Q: What does ML-DFT-r2SCAN give for YPt9Cu2 [P4/mmm]?
A: The volume is 15.4 Å^3/atom.

Task: estimate the ML-DFT-r2SCAN result for Sc2InN2 [No. 63].
Answer: volume 14.8 Å^3/atom

Q: What does ML-DFT-r2SCAN give for Pt4TeIrC2 [P-6m2]?
A: The E_form (SOC) is 0.14 eV/atom.

Q: What does ML-DFT-r2SCAN give for ScY2BO6 [No. 146]?
A: The magnitude of the hydrostatic piezoelectric coefficient dh is 7.29 pC/N.

Task: estimate the ML-DFT-r2SCAN result for MoTi4N4 [No. 187].
Answer: Poisson's ratio ν 0.248

Q: What does ML-r2SCAN + SOC give for RhAgS2 [No. 11]?
A: The energy separation of the spin-split valence bands is 0.00 meV.

Q: What does ML-DFT-r2SCAN give for Sc18Zr2S7 [No. 15]?
A: The root mean square (RMS) electron velocity on the Fermi surface is 1.48 ×10⁵ m/s.

Task: estimate the ML-r2SCAN+rVV10 and r2SCAN result for VAg3Se3Te [No. 160].
Answer: hole-polaron mass m_pol 0.65 m_0